La3Au2Ge4 [C2/m] by ML-r2SCAN => predicted VBM–CBM gap 0.0 eV
Hf2CO [R-3m] by ML-r2SCAN => K_0 227 GPa
TaRu2 [I4_132] by ML-r2SCAN => K_0 281 GPa
Ti2CCl2/1L BiOBr by ML-r2SCAN+rVV10 => work of adhesion W_adh for rigid separation 0.2 J/m^2
Dy2ReB6 [Pbam] by ML-r2SCAN (remark: 4f levels left out) => predicted VBM–CBM gap 0.0 eV
rock-salt MgO(100) grown on scheelite-type HfGeO4(112) by ML-r2SCAN+rVV10 with HSE06 band edges => valence-band offset (MgO minus HfGeO4) 0.3 eV
amorphous Co70B19Nb11 by ML-r2SCAN (remark: a learned potential made the glass) => density 8.4 g/cm³
X1-La2SiO5(010) covered by fcc Al(100) by ML-r2SCAN+rVV10 with HSE06 band edges (remark: this method failed a lab check) => n-type barrier height 2.0 eV
Ir2InSn [Fm-3m] by ML-r2SCAN => plasma frequency ω_p 6.0 eV
Sn in Ti at 800 K by ML-r2SCAN => Gibbs free energy of grain boundary segregation -0.2 eV
rhombohedral CsICl2(12-32) grown on c-BN(110) by ML-r2SCAN+rVV10 with HSE06 band edges => valence-band offset (CsICl2 minus BN) 1.1 eV
Ti5Ge3/H-terminated diamond(110) Schottky junction by ML-r2SCAN => interfacial energy γ 0.9 J/m^2
Sr3Cu2NiPb [R-3m] by ML-PBEsol => resistivity ρ at 300 K 42 uOhm cm
K6Hf2In2HgI18 [Pn-3] by ML-r2SCAN+rVV10 => m_h* 1.6 m_e
In0.1875Al0.1875Ga0.625N/Al0.1875Ga0.8125N heterojunction on a (0001) In0.125Ga0.875N substrate by ML-HSE06 + spin-orbit coupling (remark: this method failed a lab check) => conduction-band offset (Al0.1875Ga0.8125N minus In0.1875Al0.1875Ga0.625N) 0.4 eV
amorphous Ti69La18Zr13 oxide by ML-r2SCAN with HSE06's shift (remark: a learned potential made the glass; this method failed a lab check) => predicted E_g (Tauc) 4.2 eV